A fitted model's guesses (not calculations).

Task: estimate the ML-r2SCAN with spin–orbit coupling result for C5H15NO6P2 (P-1).
Answer: r2SCAN E_g w/ SOC 6.67 eV

Q: What does ML-r2SCAN with spin–orbit coupling give for Na13HPb3S15 (P-42_1c)?
A: The r2SCAN E_g w/ SOC is 1.65 eV.

Q: What does ML-r2SCAN with spin–orbit coupling give for TlNaB2Cl8 (R-3)?
A: The r2SCAN E_g w/ SOC is 5.37 eV.

Task: estimate the ML-r2SCAN with spin–orbit coupling result for Ag3Bi5CS2O17 (P4/nmm).
Answer: r2SCAN E_g w/ SOC 1.90 eV

Task: estimate the ML-r2SCAN with spin–orbit coupling result for CaCSeF5 (Pbca).
Answer: r2SCAN E_g w/ SOC 3.25 eV

Task: estimate the ML-r2SCAN with spin–orbit coupling result for P20F14O2 (P-1).
Answer: r2SCAN E_g w/ SOC 1.72 eV

Task: estimate the ML-r2SCAN with spin–orbit coupling result for Li2PSeS2 (C2/m).
Answer: r2SCAN E_g w/ SOC 2.65 eV

Q: What does ML-r2SCAN with spin–orbit coupling give for P12H12N2O5 (P-1)?
A: The r2SCAN E_g w/ SOC is 2.86 eV.

Task: estimate the ML-r2SCAN with spin–orbit coupling result for Mg3WN4 (Pmn21).
Answer: r2SCAN E_g w/ SOC 4.08 eV

Task: estimate the ML-r2SCAN with spin–orbit coupling result for KSeO2Br (Pmmn).
Answer: r2SCAN E_g w/ SOC 2.34 eV

Task: estimate the ML-r2SCAN with spin–orbit coupling result for Ba4SbTe2I (I4/mmm).
Answer: r2SCAN E_g w/ SOC 0.88 eV

Task: estimate the ML-r2SCAN with spin–orbit coupling result for RbAcPtO3 (rubidium actinium platinum oxide) (C2/m).
Answer: r2SCAN E_g w/ SOC 0.68 eV

Q: What does ML-r2SCAN with spin–orbit coupling give for Ca2TaN3 (Cmc21)?
A: The r2SCAN E_g w/ SOC is 3.02 eV.

Task: estimate the ML-r2SCAN with spin–orbit coupling result for Be2TlHClF11 (C2221).
Answer: r2SCAN E_g w/ SOC 3.46 eV

Q: What does ML-r2SCAN with spin–orbit coupling give for Rb4AgNiSb2 (rubidium silver nickel antimonide) (C2/m)?
A: The r2SCAN E_g w/ SOC is 0.68 eV.

Q: What does ML-r2SCAN with spin–orbit coupling give for C14H18Br2I2O2 (P-1)?
A: The r2SCAN E_g w/ SOC is 2.99 eV.